* non-crystalline (Al2O3)0.38(HfO2)0.307(SrO)0.234(La2O3)0.08: ML-r2SCAN+rVV10 (remark: a learned potential made the glass) density ρ 5.19 g/cm^3
* non-crystalline Co9Si42B49: ML-DFT (r2SCAN) (remark: a learned potential made the glass) density ρ 4.42 g/cm^3
* non-crystalline (Al2O3)0.85(Ta2O5)0.15: ML-r2SCAN+rVV10 (remark: a learned potential made the glass) density ρ 4.31 g/cm^3
* non-crystalline (TiO2)0.83(Nb2O5)0.082(Bi2O3)0.088: ML-r2SCAN+rVV10 (remark: a learned potential made the glass) density ρ 4.97 g/cm^3
* non-crystalline (In2O3)0.368(SnO2)0.529(Ga2O3)0.103: ML-r2SCAN+rVV10 (remark: a learned potential made the glass) density ρ 6.60 g/cm^3
* non-crystalline (La2O3)0.802(ZnO)0.144(ZrO2)0.054: ML-r2SCAN+rVV10 (remark: a learned potential made the glass) density ρ 6.18 g/cm^3
* a-Co53Hf24B23: ML-DFT (r2SCAN) (remark: a learned potential made the glass) density ρ 10.78 g/cm^3
* a-Fe79Co11B10: ML-DFT (r2SCAN) (remark: a learned potential made the glass) density ρ 7.62 g/cm^3
* non-crystalline (Ta2O5)0.531(SiO2)0.438(B2O3)0.031: ML-r2SCAN+rVV10 (remark: a learned potential made the glass) density ρ 5.86 g/cm^3
* non-crystalline (In2O3)0.471(TiO2)0.294(WO3)0.235: ML-r2SCAN+rVV10 (remark: a learned potential made the glass) density ρ 6.45 g/cm^3
* non-crystalline (ZnO)0.75(GeO2)0.16(SnO2)0.09: ML-r2SCAN+rVV10 (remark: a learned potential made the glass) density ρ 5.50 g/cm^3
* non-crystalline Fe72Si9B13O6: ML-DFT (r2SCAN) (remark: a learned potential made the glass) density ρ 6.91 g/cm^3
* non-crystalline Ge59Se33S8: ML-r2SCAN+rVV10 (remark: a learned potential made the glass) density ρ 4.71 g/cm^3
* amorphous Al38Mg36Si26 oxide: ML-r2SCAN+rVV10 (remark: a learned potential made the glass) density ρ 2.88 g/cm^3
* non-crystalline Nb28Pd7B8Te57: ML-DFT (r2SCAN) (remark: a learned potential made the glass) density ρ 6.09 g/cm^3
* non-crystalline Ag7Si38Te55: ML-r2SCAN+rVV10 (remark: a learned potential made the glass) density ρ 4.70 g/cm^3